K2Pb2S3 [I213]
functional: ML-DD-RSH-CAM
predicted band gap: 2.15 eV

BiSc₃La₃S₄ [Cmcm]
functional: ML-HSE06
predicted band gap: 0.00 eV

Pd₂Ti₁₅TaS₃₀ [R3̄]
functional: ML-HSE06
predicted band gap: 0.00 eV

Ta₁₁RuN₁₂ [P1̄]
functional: ML-HSE06
predicted band gap: 0.00 eV

AlIn₂N₃ [P6₃mc]
functional: ML-HSE06
predicted band gap: 1.60 eV

PdTi₆N [P1̄]
functional: ML-HSE06
predicted band gap: 0.00 eV

TlPF₆ (thallium hexafluorophosphate) [Pa3̄]
functional: ML-HSE06
predicted band gap: 7.35 eV

LuHCl [R-3m]
functional: ML-HSE06
predicted band gap: 0.04 eV

C₉H₁₄BrNO [Cc]
functional: ML-HSE06
predicted band gap: 4.83 eV

Be₂GeS₄ [P4̄2m]
functional: ML-HSE06
predicted band gap: 2.31 eV

RbCs₃P₄Br₁₆ [P1̄]
functional: ML-HSE06
predicted band gap: 3.19 eV

AsBaTe₃ [Cc]
functional: an ML model of an optimally tuned hybrid with spin-orbit coupling
predicted band gap: 1.16 eV

RuLa₃NaO₆ [R3̄c]
functional: ML-HSE06
predicted band gap: 3.02 eV

P₂S₃ (diphosphorus trisulfide) [P2₁/c]
functional: ML-G0W0 with spin-orbit coupling
predicted band gap: 3.51 eV

Mg₂HgTe₃ [Imm2]
functional: ML-HSE06+D3
predicted band gap: 1.97 eV

Cu₂Zr₃Mg₂O₁₀ [R3]
functional: ML-HSE06
predicted band gap: 3.20 eV

perovskite yttrium scandate
functional: ML-HSE06
predicted band gap: 6.41 eV

NdHfTaO6 [P21/c]
functional: ML-HSE06
remark: 4f levels left out
predicted band gap: 5.76 eV

W₂NiO₇ [Pa3̄]
functional: ML-HSE06
predicted band gap: 4.98 eV

Ba₅Cu₂Sb₇WF₂ [P6₃mc]
functional: ML-HSE06
predicted band gap: 0.00 eV

HgBaO₂ [R3̄m]
functional: ML-GW (G0W0@r2SCAN)
predicted band gap: 4.59 eV

Cd2Se3S [Pc]
functional: ML-HSE06
predicted band gap: 1.55 eV

SnSi4 [Cmcm]
functional: ML-HSE06+D3
predicted band gap: 0.35 eV

Ni₇Fe₂Ga₁₄MnNa₇ [P4/mmm]
functional: ML-HSE06
predicted band gap: 0.00 eV